Approximate values from a learned model for known or invented materials (not calculations)

β-In$_{0.25}$Ga$_{1.75}$O$_{3}$/β-Al$_{1.5}$In$_{0.5}$O$_{3}$ interface on a (001) β-AlGaO$_{3}$ substrate; an ML model of a dielectric-dependent hybrid + SOC (remark: this method failed a lab check); hole barrier from the first layer into the second layer: 0.25 eV
non-crystalline Co$_{47}$Ca$_{46}$B$_{7}$ (at.%); ML-r2SCAN (remark: a learned potential made the glass; the modulus is about 15% above a fully relaxed glass's); Young's modulus E: 36.2 GPa
GaAs$_{0.4375}$P$_{0.5625}$/In$_{0.6875}$Al$_{0.3125}$Sb interface on a (001) InP substrate; ML-HSE06 + SOC (remark: this method failed a lab check); hole barrier from the first layer into the second layer: -0.84 eV
Sc2InSbO7 (Imma); ML-r2SCAN; valence-band hole effective mass: 1.41 m₀